{"compound": "MgAl3CdP3Se14", "space_group": "Pc", "system": "magnesium-site vacancy, at the defect's most favorable μ limit", "method": "ML-r2SCAN+rVV10 with HSE06 band edges", "remark": "further charges may be stable", "charge-state +2 formation energy (E_F at the VB maximum) [eV]": 1.07}